Machine-learning estimates, not calculations

{"formula": "zinc-blende GaAs", "sg": "F-43m", "case": "Cu on Ga's site next to Y on Ga's site", "xc": "ML-HSE06", "binding energy (positive if they attract) (Cu_Ga(-1) + Y_Ga(0) → Cu_Ga–Y_Ga(-1)) [eV]": 0.1}